| Formula | Space group | Case | Functional | Remark | Result |
|---|---|---|---|---|---|
| Bi3InKSbTe8 | I4/mcm, no. 140 | (100) surface plane | ML-r2SCAN | - | surface energy γ 0.18 J/m^2 |
| Hf2MgO5 | Cmcm, no. 63 | substitutional S impurity at the O site | ML-HSE06 | further charges may be stable | E(0/-1) - E_VBM 5.79 eV |
| Al3P9Ru16Ti8 | P-3m1, no. 164 | - | ML-r2SCAN | - | K_0 238 GPa |
| Ag18CaPd3Pt10 | P4/mmm, no. 123 | (110) surface plane | an ML model of the study of adsorption in HSE06 (starting from r2SCAN's structures) | - | DFT-HSE06 adsorption energy of atomic oxygen 1.16 eV |
| InS2Se2V | P1, no. 1 | - | ML-r2SCAN | - | ε_elec from r2SCAN 7.79 |
| C4H2O4Pb | P21/c, no. 14 | - | ML-r2SCAN+rVV10 | - | hole effective mass 3.6 m_e |
| Be3Ca2Mo6N12Sr | P-42m, no. 111 | - | ML-HSE06 | - | predicted energy gap 0.14 eV |
| La6PtSb2 | P-62m, no. 189 | - | ML-r2SCAN | - | formation energy -0.99 eV per atom |
| amorphous SiO2/HfO2 with an oxide layer of Ge, at 10.9×10¹⁴ cations/cm² | - | - | ML-r2SCAN | a learned potential made the glass; this method failed a lab check; the HfO2 is largely crystalline | threshold-voltage change (ΔV_TH) -0.060 V |
| Sr5Ge3O11 | P-1 | - | ML-r2SCAN | - | hole effective mass 10.5 m_e |
| AlAs3Zn3 | P-4m2, no. 115 | - | ML-HSE06 | - | predicted energy gap 0.77 eV |
| LaZn5 contact to AlN(000-1) | - | - | ML-r2SCAN with HSE06 band edges | this method failed a lab check | electron Schottky barrier 2.91 eV |